Neural-network predictions (not calculations):

ML-r2SCAN meta-GGA predicts that TiAgAu₂ [No. 65] has a reflectivity at 633 nm of 57.7 %.

ML-r2SCAN meta-GGA predicts that Pt₆Cu₅Sn [No. 71] has a reflectivity at 633 nm of 59.4 %.

ML-r2SCAN meta-GGA predicts that ZrNiZnIn [No. 216] has a reflectivity at 633 nm of 45.9 %.

ML-r2SCAN meta-GGA gives SrLa₂Ga₁₃CuAu₄ [No. 166] a reflectivity at 633 nm of 66.7 %.

ML-r2SCAN meta-GGA gives Y₉Pd₇Pt₆Rh₁₄ [No. 6] a reflectivity at 633 nm of 62.1 %.

ML-r2SCAN meta-GGA gives Y₂Pd₃PtAl₂ [No. 156] a reflectivity at 633 nm of 60.9 %.

ML-r2SCAN meta-GGA gives Sc₃RhAl₂ [No. 123] a reflectivity at 633 nm of 57.7 %.

ML-r2SCAN meta-GGA gives Ca7Al3O2 [Cmmm] a reflectivity at 633 nm of 43.0 %.

ML-r2SCAN meta-GGA predicts that TaNb₆PdSe [No. 129] has a reflectivity at 633 nm of 61.0 %.

ML-r2SCAN+rVV10 gives La₄Sb₂PB₂ [No. 12] a reflectivity at 633 nm of 37.3 %.

ML-r2SCAN meta-GGA predicts that Y₉CrSe₄ [No. 119] has a reflectivity at 633 nm of 48.4 %.

ML-r2SCAN meta-GGA gives VCrZnSi [No. 216] a reflectivity at 633 nm of 50.3 %.

ML-r2SCAN meta-GGA gives Pd₈GeAs₂ [No. 12] a reflectivity at 633 nm of 56.2 %.

ML-r2SCAN meta-GGA predicts that SrCa₂Pd₂Pt₇ [No. 166] has a reflectivity at 633 nm of 65.1 %.

ML-r2SCAN meta-GGA gives Mg₄TaNb₂CoAu₂ [No. 139] a reflectivity at 633 nm of 59.7 %.

ML-r2SCAN meta-GGA gives Y4In2NiAu [R3m] a reflectivity at 633 nm of 47.6 %.

ML-r2SCAN meta-GGA gives Sc₆Ir₂Zn [No. 71] a reflectivity at 633 nm of 56.1 %.

ML-r2SCAN+rVV10 predicts that Sr8As2P3 [Cmmm] has a reflectivity at 633 nm of 24.5 %.

ML-r2SCAN meta-GGA gives Sr₄OPd [No. 124] a reflectivity at 633 nm of 52.9 %.

ML-r2SCAN meta-GGA gives La₆Zn₅Ge [No. 65] a reflectivity at 633 nm of 59.9 %.

ML-r2SCAN meta-GGA gives Ga₁₆CoNi₇Bi₃₂ [No. 227] a reflectivity at 633 nm of 64.2 %.

ML-r2SCAN meta-GGA gives Sc2VPtN [P4/mmm] a reflectivity at 633 nm of 49.2 %.

ML-r2SCAN meta-GGA gives BaSrZn₄ [No. 191] a reflectivity at 633 nm of 69.4 %.

ML-r2SCAN meta-GGA predicts that Sc₅Mo₄Pd [No. 123] has a reflectivity at 633 nm of 57.1 %.